Approximate values: calculated results with some random noise added.

At the approximate DFT-HSE06 level, the complex binding energy for neutral defects (positive means attraction) for the N-vacancy pair (NO–VMg) in MgO (Fm-3m) (remark: N_O–v_Mg can rearrange into a lower defect) is 2.5 eV.
With approximate DFT-HSE06, the complex binding energy for neutral defects (positive means attraction) for the Be-H pair (Be_B–H_i) in cubic BAs is 1.4 eV.
We consider the Be-Zn pair (BeIn–ZnIn) in ZB InP (remark: the host may rearrange around Be_In–Zn_In(0)), for which the approximate DFT-HSE06 complex binding energy for neutral defects (positive means attraction) is about 1.11 eV.
Method: approximate DFT-HSE06; property: complex binding energy for neutral defects (positive means attraction); structure: the F-Sb pair (FO–SbSn) in rutile SnO2 (P42/mnm); value: -0.53 eV.
[approximate DFT-HSE06] The complex binding energy for neutral defects (positive means attraction) for interstitial H next to interstitial H in 4H-SiC (P63mc) is 2.81 eV.
As for Sb on Sn's site next to Ta on Sn's site in rutile SnO2 (P42/mnm), the complex binding energy for neutral defects (positive means attraction) with approximate DFT-HSE06 comes out at about -0.60 eV.
Turning to the In-Zn pair (InSn–ZnSn) in rutile SnO2 (P42/mnm) (remark: the host may rearrange around In_Sn–Zn_Sn(0)), the approximate DFT-HSE06 complex binding energy for neutral defects (positive means attraction) amounts to 1.60 eV.
The short answer is that the approximate DFT-HSE06 complex binding energy for neutral defects (positive means attraction) for the C-Mg pair (CO–MgIn) in bixbyite In2O3 (Ia-3) (remark: C_O–Mg_In(+3) has rearranged away from the named sites) is 4.07 eV.
The short answer is that the approximate DFT-HSE06 complex binding energy for neutral defects (positive means attraction) for F on O's site next to Nb on Zr's site in monoclinic ZrO2 (P21/c) is 0.85 eV.
The approximate DFT-HSE06 prediction for the complex binding energy for neutral defects (positive means attraction) of the Nb-O pair (Nb_Hf–O_i) in monoclinic HfO2 (P21/c) is about 0.99 eV.
In approximate DFT-HSE06, the complex binding energy for neutral defects (positive means attraction) associated with Ba on Hf's site next to W on Hf's site in monoclinic HfO2 (P21/c) (remark: the host may rearrange around Ba_Hf(0)) is about 4.5 eV.
The approximate DFT-HSE06 result for the complex binding energy for neutral defects (positive means attraction) of the As-Ga pair (AsGa–GaAs) in ZB GaAs is about 2.99 eV.
